Machine-learning estimates, not calculations

| Compound | Theory | Remark | Work of separation per unit area [J/m²] |
|---|---|---|---|
| orthorhombic Ag2SiO3(010) covered by cubic HfRu(110) | ML-r2SCAN+rVV10 | this method failed a lab check: work of separation | 3.4 |
| Cmce Bi2TeO6(010) on I41/a AgTcO4(001) | ML-r2SCAN+rVV10 | - | 0.8 |
| cubic PbF2(111) covered by hexagonal Tc(10-11) | ML-r2SCAN+rVV10 | this method failed a lab check: work of separation | 1 |
| cubic Au(100) covered by hexagonal Ti2GaN(0001) | ML-r2SCAN+rVV10 | - | 4.5 |
| tetragonal BiOI(001) covered by orthorhombic CrB4(101) | ML-r2SCAN+rVV10 | this method failed a lab check: work of separation | 0.6 |
| cubic TmAu(110) covered by hexagonal AlB2(10-12) | ML-r2SCAN+rVV10 | - | 2.7 |
| trigonal Hf2N2S(01-11) covered by rhombohedral PtTe(0001) | ML-r2SCAN+rVV10 | this method failed a lab check: work of separation | 0.4 |
| cubic Ta3Al2C(100) covered by tetragonal MoSi2(001) | ML-r2SCAN+rVV10 | - | 4.1 |